# Neural-network predictions for known or invented materials (not simulated directly)

Compound	Space group	System	Theory	Remark	Result
amorphous HfO2–SrO–B2O3 (75.3 mol% HfO2, 17.2 mol% SrO, 7.5 mol% B2O3)	-	-	ML-r2SCAN	a learned potential made the glass	static dielectric constant ε0 15.7
Ag2Au7	P-31m	-	ML-r2SCAN	-	K0 140 GPa
a-SiO2/a-HfO2 interface with Gd–Nb oxide interlayer (cation ratio 75:25)	-	-	ML-r2SCAN	a learned potential made the glass; this method failed a lab check; the HfO2 is largely crystalline	Vt shift -0.305 V
Ag2CdGeTe2Se2	C2	Br-on-Te substitution (Br_Te)	ML-r2SCAN+rVV10 with HSE06 band edges	further charges may be stable	acceptor ionization energy (−/0) 0.78 eV
Mn3SbAg8	R-3m	-	ML-HSE06	-	predicted VBM–CBM gap 0.00 eV
SrPdZn11	C2/m	-	ML-r2SCAN	-	plasma frequency 5.49 eV
Mn5NbAl3Zn2Ir	C2	neutral vacant Al site (Va_Al), aluminum chemical potential at its upper limit	ML-r2SCAN	-	defect formation enthalpy ΔHf 2.20 eV
Y3O4F	Cmcm	-	ML-r2SCAN	-	G-modulus 44.6 GPa